Values estimated by a neural network (not simulated directly).

[ML-r2SCAN+rVV10 shifted to the HSE06 gap] CsTmCdSe3 (space group Cmcm): long-wavelength index of refraction = 2.3
[ML-revTPSS] Fe5NiGa2 (space group P-4m2): modulus of the electron spin polarization P(EF) = 29 %
[ML-r2SCAN+rVV10] K3RbTl8Sb4Cl24 (space group R3): Debye characteristic temperature from the first moment of the phonon spectrum = 210 K
[ML-r2SCAN+rVV10] La6AsTa2Se3 (space group C2/m): imaginary part of the interband dielectric function at 1 eV = 19